Surrogate-model predictions

Calculations on Fd-3m PrPt2(110) on Pm-3m MgAu(110) with ML-predicted r²SCAN+rVV10 yield a work of separation W_sep of 2.4 J m-2.

With ML-predicted r²SCAN+rVV10, we obtain for Fd-3m Bi2Ru2O7(100) on Fm-3m ZrC(100) a work of separation W_sep of 2.1 J m-2.